{"compound": "ScIn3O6", "space_group": "P-1, triclinic", "method": "ML-DFT (r2SCAN)", "remark": "without LO-TO splitting", "top zone-centre optical mode [1/cm]": 659}
{"compound": "Li2ZnF4", "space_group": "Imma", "method": "ML-DFT (r2SCAN)", "remark": "without LO-TO splitting", "top zone-centre optical mode [1/cm]": 540}
{"compound": "Li7Mg11Pd3", "space_group": "P63/mcm, hexagonal", "method": "ML-DFT (r2SCAN)", "remark": "without LO-TO splitting", "top zone-centre optical mode [1/cm]": 390}
{"compound": "CdZnSe2", "space_group": "P-4m2, tetragonal", "method": "ML-r2SCANh", "remark": "without LO-TO splitting", "top zone-centre optical mode [1/cm]": 210}